Properties predicted by machine learning for real and hypothetical materials (not calculations):

Formula, Space group, Functional, Width of hyperbolic range [eV]
Y2HfZrP4, "R-3m, no. 166", ML-r2SCAN meta-GGA, 0.000
HfZnPt2, "Amm2, no. 38", ML-r2SCAN meta-GGA, 0.000
LaRhP, "P-62m, no. 189", ML-r2SCAN meta-GGA, 0.000
SrHf2Rh3, "P4/mmm, no. 123", ML-r2SCAN meta-GGA, 0.000